Product: Mg3Sb1.71Bi0.29
ML-estimated band-gap energy: 0.57 eV
Product: Mn2 Yb1
ML-estimated melting temperature T_m: 1400 K